Learned estimates of DFT results (not first-principles results):

According to ML-r²SCAN, BiYTa2O8 [P-1] (at 300 K) has an off-diagonal contribution to lattice thermal conductivity in percent of 30.
According to ML-r2SCAN+rVV10, RbNaSe (rubidium sodium selenide) [Pnma] (300 K) has an off-diagonal contribution to lattice thermal conductivity in percent of 8.
At the ML-r2SCAN+U level, RaGa3(VO4)(SO4)(OH)6 [R3m] (at 300 K) shows an off-diagonal contribution to lattice thermal conductivity in percent of 22.
According to ML-r2SCAN+rVV10, Y$_{2}$MgTe$_{4}$ (yttrium magnesium telluride) [R$\bar{3}$m] (300 K) has an off-diagonal contribution to lattice thermal conductivity in percent of 3.
According to ML-r2SCAN+rVV10, Cu$_{3}$Nb$_{3}$Ca$_{8}$K$_{6}$Te$_{13}$S$_{7}$ [P1] (300 K) has an off-diagonal contribution to lattice thermal conductivity in percent of 20.
At the ML-r²SCAN level, Hf$_{4}$Dy$_{4}$Se$_{7}$S$_{7}$ [Fd$\bar{3}$m] (300 K) shows an off-diagonal contribution to lattice thermal conductivity in percent of 16.
At the ML-r²SCAN level, MnThAsN [Pnma] (300 K) shows an off-diagonal contribution to lattice thermal conductivity in percent of 2.
At the ML-r2SCAN+rVV10 level, GeO [Pnma] (at 300 K) shows an off-diagonal contribution to lattice thermal conductivity in percent of 2.
According to ML-r²SCAN, Ge$_{2}$FeInS$_{4}$ [C2/m] (300 K) has an off-diagonal contribution to lattice thermal conductivity in percent of 7.
According to ML-r²SCAN, LiScU$_{2}$O$_{8}$ [C2/m] (300 K) has an off-diagonal contribution to lattice thermal conductivity in percent of 10.
At the ML-r²SCAN level, YAgS$_{2}$ (yttrium silver sulfide) [C2/m] (300 K) shows an off-diagonal contribution to lattice thermal conductivity in percent of 16.
At the ML-r2SCAN+rVV10 level, Ca2OS [P3m1] (at 300 K) shows an off-diagonal contribution to lattice thermal conductivity in percent of 2.
At the ML-r2SCAN+rVV10 level, SrAl2Te4 [I4/m] (at 300 K) shows an off-diagonal contribution to lattice thermal conductivity in percent of 6.
At the ML-r2SCAN+rVV10 level, SrBaP2S6 [P21/c, no. 14] (at 300 K) shows an off-diagonal contribution to lattice thermal conductivity in percent of 15.
According to ML-r2SCAN+rVV10, ordered Sn$_{0.25}$Ge$_{0.75}$Te [R3m] (300 K) has an off-diagonal contribution to lattice thermal conductivity in percent of 7.
According to ML-r2SCAN+rVV10, ordered BaTe$_{0.75}$S$_{0.25}$ [Cmmm] (300 K) has an off-diagonal contribution to lattice thermal conductivity in percent of 4.
According to ML-r²SCAN, BaAu$_{2}$Se$_{4}$ (barium gold selenide) [I4$_{1}$/a] (300 K) has an off-diagonal contribution to lattice thermal conductivity in percent of 3.
At the ML-r²SCAN level, lanthanum tungsten nitride (LaWN$_{3}$) [P2$_{1}$/m] (300 K) shows an off-diagonal contribution to lattice thermal conductivity in percent of 4.
According to ML-r²SCAN, Rb2TlGaSn4 [Cc] (at 300 K) has an off-diagonal contribution to lattice thermal conductivity in percent of 18.
According to ML-r2SCAN+U, In$_{4}$Cr$_{4}$SiGe$_{3}$O$_{24}$ [P4$_{2}$nm] (300 K) has an off-diagonal contribution to lattice thermal conductivity in percent of 10.
At the ML-r2SCAN+rVV10 level, bismuth thiochloride (BiSCl) [Pnma] (300 K) shows an off-diagonal contribution to lattice thermal conductivity in percent of 10.
According to ML-r²SCAN, AgSiSbO$_{5}$ [Cm] (300 K) has an off-diagonal contribution to lattice thermal conductivity in percent of 17.
At the ML-r2SCAN+rVV10 level, Ga5As3Se3 [Pmm2] (at 300 K) shows an off-diagonal contribution to lattice thermal conductivity in percent of 1.
At the ML-r²SCAN level, CdH2 [Ibam] (at 300 K) shows an off-diagonal contribution to lattice thermal conductivity in percent of 6.
According to ML-r²SCAN, BaLa2(Sb3O8)(SbO3)2 [C2/c] (at 300 K) has an off-diagonal contribution to lattice thermal conductivity in percent of 22.
According to ML-r2SCAN+rVV10, MgLi$_{2}$GeTe$_{4}$ [Pmc2$_{1}$] (300 K) has an off-diagonal contribution to lattice thermal conductivity in percent of 3.
According to ML-r²SCAN, ordered AlSb$_{0.25}$As$_{0.75}$ [P6$_{3}$/mcm] (300 K) has an off-diagonal contribution to lattice thermal conductivity in percent of 2.
At the ML-r2SCAN+rVV10 level, HgCo$_{2}$SeS$_{2}$ [Cmc2$_{1}$] (300 K) shows an off-diagonal contribution to lattice thermal conductivity in percent of 6.
According to ML-r²SCAN, M-fergusonite erbium orthoniobate (300 K) has an off-diagonal contribution to lattice thermal conductivity in percent of 8.
According to ML-r2SCAN+rVV10, Cs$_{3}$In$_{2}$GaSb$_{12}$ (cesium indium gallium antimonide) [C2] (300 K) has an off-diagonal contribution to lattice thermal conductivity in percent of 15.
According to ML-r2SCAN+rVV10, Sr$_{3}$Al$_{2}$P$_{4}$ (strontium aluminum phosphide) [C2/c] (300 K) has an off-diagonal contribution to lattice thermal conductivity in percent of 8.